crystal & space group & method & remark & result \\
\hline
Ba$_{2}$CaWO$_{6}$(001)/cubic CdS(100) heterointerface & - & ML-r²SCAN+rVV10 with HSE06 band edges & - & hole barrier from Ba$_{2}$CaWO$_{6}$ into CdS -1.07 eV \\
KNbO$_{3}$(010) grown on Ga$_{2}$Se$_{3}$(010) & - & ML-r²SCAN+rVV10 & this method failed a lab check & work of interfacial separation 0.85 J m-2 \\
a-SiO$_{2}$–MgO–Sc$_{2}$O$_{3}$ (47.8 mol% SiO$_{2}$, 41.1 mol% MgO, 11.1 mol% Sc$_{2}$O$_{3}$) & - & an ML model of a learned potential & - & mass density (ρ) 2.85 g cm⁻³ \\
scandium disilicide(001) surface & I4$_{1}$/amd, no. 141 & ML-DFT-r2SCAN & - & work function 4.68 eV \\